Estimates, from a fitted model

For each compound: ML-estimated band gap [eV]; ML-estimated Debye θ [K]; ML-estimated thermal conductivity [W/(cm K)]
Pb₀.₃₈₄Ba₀.₀₁₆Ca₀.₃Sr₀.₃MoO₄ | 3.5, 314, 0.0186
Bi3AlO6 | 3.0, 290, 0.0144
AlCu(PS₃)₂ [P3̄1c] | 2.9, 270, 0.0266
KLuS₂O₈ | 7.9, 332, 0.0236
Ge₀.₃Sn₀.₇Se | 0.9, 194, 0.0088
CdGe₂Li₂Se₆ [Cc] | 2.3, 210, 0.0126
Zn₀.₄Hg₀.₆O | 2.2, 190, 0.0304
K₂CuBr₄ | 1.7, 140, 0.0101
Rb₃Tb₁.₄₂Sb₀.₅₈Br₉ [P3̄m1] | 3.2, 133, 0.00359
Na3Cd2Sn2Sb3As2 | 0.55, 181, 0.0090
SnH₇C₃Cl₀.₉₂Br₀.₀₈O | 4.4, 218, 0.0124
KCl₀.₆₄Br₀.₃₆ | 7.6, 205, 0.0330
Ir₀.₂₅Pd₀.₇₅Se₂ | 0.61, 213, 0.0370
Tm₃CrS₆ | 1.3, 299, 0.0130
Zn4HoB3O10 | 3.9, 453, 0.0326
TiTl₁₃As₃S₁₆ | 1.8, 133, 0.00317
Cu₂AsAlSe₄ [I4̄] | 1.5, 251, 0.0165
Sr₃Ga₂P₄ | 1.6, 309, 0.0223
La₂S₃WO₁₂ | 4.1, 323, 0.0185
NaAgHgGeS₄ | 2.1, 200, 0.00479
K₃Ga₃Sn₇S₂₀ | 2.6, 219, 0.0112
Ge₂O₃S₂Sb₂ | 2.0, 256, 0.0231
CsAgTe | 1.5, 142, 0.0075
Tl2TiBr6 | 1.8, 127, 0.00429